Within ML-r2SCAN+U, KMnCo2O6 (P1) is found to have an enthalpy of formation of -1.39 eV per atom.
Within ML-r2SCAN, cubic K4Li4Mo3Se7 (Fm-3m, No. 225) is found to have an enthalpy of formation of -1.03 eV per atom.